Estimated by a model fitted to DFT

C on Si's site next to Ga on C's site in 4H-SiC was studied in ML-HSE06 (remark: shallow levels aren't counted), where its transition level above valence band (0/-1) equals 1.59 eV.
Within estimated HSE06, Lu substituting for Ge and substitutional Al on the Ge site side by side in alpha-quartz GeO2 (space group P3121) (remark: shallow levels aren't counted) is found to have an energy of the +2/+1 transition above the valence band top of 0.39 eV.
C on Mg's site next to In on Mg's site in rock-salt MgO was studied in estimated HSE06 (remark: shallow levels aren't counted), where its position of the -3/-4 level above the VBM equals 6.47 eV.
A single S atom replacing O as a nearest neighbour of the B_Hf substitutional defect in o-HfO2 (space group Pca21) was studied in ML-predicted HSE06 (remark: shallow levels aren't counted), where its position of the +1/-1 level above the VBM equals 2.49 eV.
Interstitial vanadium paired with an oxygen self-interstitial in alpha-alumina (space group R$\bar{3}$c, No. 167) was studied in ML-estimated HSE06 (remark: shallow levels aren't counted), where its transition level above valence band (+1/0) equals 3.68 eV.
Within ML-predicted HSE06, the Ga vacancy next to Y on the Ga sublattice in α-GaN (remark: shallow levels aren't counted) is found to have an energy of the 0/-1 transition above the valence band top of 1.46 eV.
A single Sr atom replacing Hf adjacent to B substituting for Hf in HfZrO4 (space group Pc) (an ordered alloy) was studied in ML-predicted HSE06 (remark: shallow levels aren't counted), where its transition level for 0/-1 relative to the VBM equals 1.03 eV.
An Al atom occupying a Ga site next to a F atom at an interstitial site in zinc-blende GaAs was studied in surrogate HSE06 (remark: shallow levels aren't counted), where its +1/-1 level relative to the VBM equals 0.22 eV.
The first-neighbour pair formed by substitutional K on the Zn site and the Ni-on-Zn substitution in wurtzite ZnO was studied in ML-estimated HSE06 (remark: shallow levels aren't counted), where its +1/0 level relative to the VBM equals 0.34 eV.
Within ML-estimated HSE06, a single S atom replacing O with Sb substituting for Si as its nearest neighbour in α-quartz SiO2 (remark: shallow levels aren't counted) is found to have a ε(+3/+1) − E_V of 0.06 eV.
Si on C's site next to Te on C's site in diamond was studied in estimated HSE06 (remark: shallow levels aren't counted), where its transition level above valence band (+2/+1) equals 2.78 eV.
The Ta-on-Zr substitution and Cu occupying one Si site side by side in zircon (ZrSiO4) was studied in ML-estimated HSE06 (remark: shallow levels aren't counted), where its ε(+2/+1) − E_V equals 0.02 eV.
A nearest-neighbor pair of substitutional tungsten on the zirconium sublattice and a S_O substitution in monoclinic ZrO2 was studied in surrogate HSE06 (remark: shallow levels aren't counted), where its transition level above valence band (-1/-2) equals 4.99 eV.
Within ML-estimated HSE06 hybrid DFT, a defect pair of a vanadium interstitial defect and P substituting for Ge in zinc blende Si0.5Ge0.5 (atomically ordered alloy) (remark: shallow levels aren't counted) is found to have a (2+/1+) thermodynamic transition level above the valence band edge of 0.44 eV.
Within surrogate HSE06, the N_i defect directly beside one Sr atom in place of a host In atom in bixbyite In2O3 (space group Ia-3) (remark: shallow levels aren't counted) is found to have a location of ε(0/-1) above the valence band edge of 2.48 eV.
A single F atom replacing N and an empty N lattice site on neighbouring sites in hexagonal BN was studied in surrogate HSE06 (remark: shallow levels aren't counted), where its transition level for +2/+1 relative to the VBM equals 1.56 eV.
Within ML-predicted HSE, the complex formed by an interstitial vanadium atom and a substitutional platinum impurity in c-silicon (remark: shallow levels aren't counted) is found to have a transition level above valence band (0/-1) of 0.9 eV.
Sc on Si's site next to Ti on Si's site in β-Si3N4 was studied in ML-predicted HSE06 (remark: shallow levels aren't counted), where its transition level above valence band (+1/0) equals 0.16 eV.
The 1NN complex of a single W atom replacing Ga with a single Li interstitial in β-Ga2O3 was studied in ML-predicted HSE06 (remark: shallow levels aren't counted), where its +4/+3 charge-state transition energy above the VBM equals 1.48 eV.
Within ML-predicted HSE06, a nearest-neighbor pair of F replacing a Ge atom and substitutional Al on the Ge sublattice in germanium (remark: shallow levels aren't counted) is found to have a E(0/-1) − E_VBM of 0.69 eV.